Crystal	Symmetry	Method	Mean electron effective mass [electron masses]
Sm2GeB2O8	Pbcn	ML-r²SCAN	0.68